Surrogate-model predictions

formula & theory & remark & result \\
\hline
TbAs(100) (Fm$\bar{3}$m)/Li$_2$O(111) (Fm$\bar{3}$m) interface & estimated r²SCAN+rVV10 & this method failed a lab check: work of separation & work of separation (WoS) 0.5 J m-2 \\
VIr$_3$(100) (Pm$\bar{3}$m)/Pt$_3$Si(10$\bar{1}$) (C2/m) interface & estimated r²SCAN+rVV10 & - & work of separation (WoS) 4.7 J m-2 \\
Ta(100) (Im$\bar{3}$m)/AlGaN$_2$(110) (Pmc2$_1$) [wurtzite (10-10)] interface & estimated r²SCAN+rVV10 & this method failed a lab check: work of separation & work of separation (WoS) 3 J m-2 \\
Cr$_5$B$_3$(001) (I4/mcm)/BiO$_2$(100) (C2/c) interface & estimated r²SCAN+rVV10 & this method failed a lab check: work of separation & work of separation (WoS) 5.3 J m-2 \\
I-42m V3S(101) on P6/mmm MgB2(0001) & estimated r²SCAN+rVV10 & - & work of separation (WoS) 5.6 J m-2 \\
Na(110)/B-terminated aluminium diboride-structured ScB$_2$(0001) & estimated r²SCAN+rVV10 & this method has passed no lab check, and failed one on pairs that react & interfacial cleavage energy 2.3 J m-2 \\
ZrH$_2$(101) (I4/mmm)/PdSb$_2$(100) (Pa$\bar{3}$) interface & estimated r²SCAN+rVV10 & - & work of separation (WoS) 1.5 J m-2 \\
Co$_2$MnSi(110) (Fm$\bar{3}$m)/LaMg(110) (Pm$\bar{3}$m) interface & estimated r²SCAN+rVV10 & - & work of separation (WoS) 2.9 J m-2 \\
ZnS(110) (F$\bar{4}$3m)/Ag$_2$BaS$_2$(0001) (P$\bar{3}$m1) interface & estimated r²SCAN+rVV10 & - & work of separation (WoS) 0.6 J m-2 \\
Ga(111) (Cmce)/LaSn$_3$(111) (Pm$\bar{3}$m) interface & estimated r²SCAN+rVV10 & - & work of separation (WoS) 1.4 J m-2 \\
I4/mmm VNi3(001) on P6/mmm AlB2(10-12) & estimated r²SCAN+rVV10 & - & work of separation (WoS) 4.2 J m-2 \\
Pnma CaSnO3(001) on Fd-3m Si(110) & estimated r²SCAN+rVV10 & - & work of separation (WoS) 2.7 J m-2 \\